crystal & symmetry & functional & result \\
\hline
triclinic ordered Si$_{0.875}$Ge$_{0.125}$NbO$_3$P & P1 & ML-hybrid DFT (HSE06) & electronic permittivity 5.4 \\
tetragonal BiAlO$_3$ (bismuth aluminum oxide) & I4/mcm & ML-hybrid DFT (HSE06) & electronic permittivity 5.9 \\
triclinic Pb$_4$PdTi$_3$O$_{12}$ (lead palladium titanium oxide) & P$\bar{1}$ & ML-DFT (r2SCAN) & electronic permittivity 7.6 \\
orthorhombic BaGa$_2$Se$_4$ (barium gallium selenide) & Fddd & ML-hybrid DFT (HSE06) & electronic permittivity 5.4 \\
WCdSr₂O₆ & I4/m & ML-DFT (r2SCAN) & electronic permittivity by r2SCAN 4.3 \\
monoclinic FeNa$_4$SbSe$_5$ & P2$_1$/c & ML-DFT (r2SCAN) & electronic permittivity 5.9 \\
triclinic B$_2$Cu$_2$KTe$_6$Y & P1 & ML-hybrid DFT (HSE06) & electronic permittivity 6.5 \\
Mn2ScRh3O8 & R-3m & ML-HSE06, on the structure from r2SCAN+U & electronic permittivity 5.4 \\